Estimates, from a fitted model

Columns: ML-estimated band gap [electron volts]; ML-estimated heat of formation [eV/atom]; ML-estimated characteristic Debye temperature [K]
TbTa2Bi0.8Sb0.2O8 | 3.5, -2.9, 380
Sb1.8As0.2Te3 | 0.33, -0.12, 165
CsMg0.2W1.8O6 | 3.4, -2.3, 285
Ga1.6In0.4Se3 | 2.3, -0.78, 224
CuInS0.2Se1.8 | 1.0, -0.52, 226
GeO2Sr | 2.8, -2.3, 321
Sr0.93Ba0.07O | 5.4, -3.0, 406
Sm0.1Nd0.9ScO3 | 5.5, -3.9, 518
Zn0.1Cd0.9Se | 1.8, -0.73, 189
Rb2ZrCl4H2 (Fm-3m) | 4.3, -1.7, 200
Ag2Eu3Si2Te8 | 1.4, -0.9, 156
LuO6Y3 | 5.5, -3.9, 446
GaHgNd3S7 | 2.6, -1.7, 258
O24Sc11Ta3 | 4.6, -3.7, 569
GaRhTe | 0.9, -0.60, 266
Cl3Gd3MoS6 | 2.0, -1.9, 245
CrCuO6P2 | 2.3, -2.1, 441
Cd2O6RuV | 1.4, -1.7, 362
Gd2MnO6W | 1.1, -2.9, 388
STeZr | 0.68, -1.4, 218
O18Sr2Te5V3 | 2.4, -2.0, 316
Zn0.98Cd0.02In2Se4 | 1.8, -0.71, 210
CeCl6LiRb2 | 3.8, -2.5, 200
P0.7Bi0.3OsS | 1.1, -0.42, 393
C4NNaO8 | 4.0, -1.2, 308
PtSe (P4_2/mbc, No. 135) | 0.75, -0.32, 191
AsClEu3S4 (P6_3mc, No. 186) | 1.9, -1.9, 235
B6Cl2CuH6N4 (P-1, No. 2) | 2.9, -0.59, 327
cobalt(III) bromide | 1.8, -0.59, 147
Li0.8Zn0.2Ga0.1Ge1.9N3 | 3.6, -0.49, 620
Ag2SrSnS4 | 1.6, -0.9, 196
As2Cs3GdS8 | 2.4, -1.1, 164